# Output of a DFT surrogate for materials that may not exist (not calculations)

We ran ML-r2SCAN+U on the (112) surface of CuAl2O4 (I41/amd) and found that its valence band maximum below the vacuum level is 6.32 eV.
When Zr6FeAl2 in contact with 3C-SiC(100) is calculated with ML-r2SCAN with HSE06 band edges (remark: this method failed a lab check), the n-type SBH is 0.32 eV.
When VNb3SeS3O22 (#8) is calculated with ML-r2SCAN meta-GGA, the εs is 16.2.
When the Ag(111)–Ga2O3(11−20) (corundum type) interface is calculated with ML-r2SCAN+rVV10 (remark: this method failed a lab check), the work of separation W_sep is 0.86 J/m².
We ran ML-r2SCAN meta-GGA on the (001) NiYBa2PO3 surface (#129) and found that its specific surface energy is 0.58 J/m².
When La35As5Pb21F3 (P63/mcm) is calculated with ML-r2SCAN meta-GGA, the shear elastic modulus is 30.5 GPa.
When amorphous Si51Mg30C19 oxynitride with 60% N is calculated with ML-r2SCAN+rVV10 (remark: a learned potential made the glass), the volumetric mass density is 2.98 g/cm3.
We ran ML-r2SCAN+rVV10 on Pd(111) on LaPO4(010) (monazite structure) (remark: this method failed a lab check) and found that its work of separation W_sep is 0.71 J/m².